Estimates, from a fitted model

Columns: ML-estimated thermal conductivity [W/(m K)]; ML-estimated mean atomic volume [Å³ per atom]; ML-estimated formation energy [eV/atom]
AgIn2S3Cl, 0.79 23 -0.75
ErSc4Ga3O12, 4.27 11.5 -3.3
BaCS3, 1.08 24 -1.1
Pb0.7Ge0.3S, 0.60 25 -0.47
KSe, 1.10 35 -1.1
LiMo3P2O14, 2.84 12.7 -2.2
YIn3(AuO3)4, 3.19 12.8 -1.3
Sr4TiMo2O10, 2.27 13.0 -2.9
W3Se4F, 4.15 19.8 -0.71
Nb4GeB4 (space group Pbam, orthorhombic), 37.6 11.8 -0.76
Gd2CdO4, 3.05 15.3 -3.1
La0.27Lu0.73As, 2.50 24 -1.6
CsAg2Cl3, 0.194 29 -1.2
Tb3Bi4AsO13, 1.24 15.2 -2.3
ScAgS2, 1.37 19.9 -1.4
Cd0.99Be0.01Se, 5.3 28 -0.72
Cs1.84Rb0.16TlBiF6 (space group Fm-3m, cubic), 0.55 23 -2.5
AgCrTe2, 0.64 25 -0.32
RbZrF5, 1.42 15.9 -3.8
ZrAsF (space group P21/c, monoclinic), 4.08 17.4 -2.3
BrSr, 16.4 34 -1.9
SbFTeO2, 1.45 17.7 -1.4
Nb4N3.85I0.75O0.48, 8.1 13.5 -1.2
Cu3SbK2.29Se1.71, 1.38 25 -0.57